Provenance: each value below was estimated by a machine-learned model emulating the named method, and none was calculated or measured. Some random noise has been added.

The surrogate r2SCAN functional places the dopant segregation energy for the In_Si substitutional defect at the boundary between Si(110) and a film of YGe (CrB type) (remark: an idealized interface) at -1.0 eV.
In this work, the interface segregation energy (referenced to the dopant inside the semiconductor, negative if the best interface site attracts it) for an interface between PdSn3 and SiGe(001) containing bismuth on a host lattice site (remark: an idealized interface) at the surrogate r2SCAN level is about -0.85 eV.
The table lists the surrogate r2SCAN segregation energy (minimum dopant energy over interface sites minus its energy within the semiconductor) for a single nitrogen interstitial at an interface site in the a-Y0.6B0.4O1.5/Si(001) stack (remark: an idealized interface; a learned potential made the glass) as -1.1 eV.
Based on surrogate r2SCAN, the interfacial dopant segregation energy for Nb on Ge(001) with magnesium on a host lattice site at the interface (remark: an idealized interface) is estimated at about -1.43 eV.
The surrogate r2SCAN result for the best-site segregation energy of interstitial carbon at the plane of contact between ReSi (relaxed from COD 4124670) and SiGe(001) (remark: an idealized interface) is about -1.94 eV.
With exchange and correlation described by surrogate r2SCAN, the dopant segregation energy (best interface site relative to the semiconductor interior, negative if the interface is preferred) for a substitutional tellurium atom at the interface of Si(001) with an overlayer of PdGa (remark: an idealized interface) is -1.64 eV.
In the case of antimony substituting for Si at the SiGe(001) face beneath a layer of ScSi (remark: an idealized interface), the interface segregation energy from surrogate r2SCAN is -0.8 eV.
The dopant segregation energy (best interface site relative to the semiconductor interior, negative if the interface is preferred) that surrogate r2SCAN assigns to gallium occupying one Ge site at the Ge(001) face beneath a layer of Tl (remark: an idealized interface) is -0.30 eV.
For the segregation energy (dopant energy at the best interface site minus that inside the semiconductor) of zinc on the Ge sublattice at the plane of contact between Be and Ge(110) (remark: an idealized interface), surrogate r2SCAN yields -1.0 eV.
Note that the surrogate r2SCAN interfacial dopant segregation energy for sulfur substituting for Si at the junction of VPd3 and SiGe(001) (remark: an idealized interface) is -1.95 eV.
The predicted best-site segregation energy (interface minus semiconductor interior) for interstitial zirconium at the interface that Si(111) forms with IrGa (remark: an idealized interface), using surrogate r2SCAN, is -2.63 eV.
